1. ZrTa2O7 (Cm): ML-r2SCAN shifted to the HSE06 gap direct absorption at 589 nm 0.0 per μm